Machine-learning estimates (not simulated directly).

## P-3m1 La2O3(0001) on P42/nmc HfO2(101)
ML-r2SCAN+rVV10 with HSE06 band edges results
valence band step from HfO$_2$ to La$_2$O$_3$: 0.58 eV

## C2/m As2Te3(001) on P42/mnm GeO2(100)
ML-r2SCAN+rVV10 with HSE06 band edges results
valence band step from GeO$_2$ to As$_2$Te$_3$: 3.92 eV

## cubic LiF (100) deposited on trigonal Pr$_2$O$_3$ (01-11)
ML-r2SCAN+rVV10 with HSE06 band edges results
remark: 4f levels left out
valence band step from Pr$_2$O$_3$ to LiF: -3.54 eV

## rhombohedral BaSiF$_6$ (11-20) deposited on tetragonal AgGaS$_2$ (110)
ML-r2SCAN+rVV10 with HSE06 band edges results
valence band step from AgGaS$_2$ to BaSiF$_6$: -4.59 eV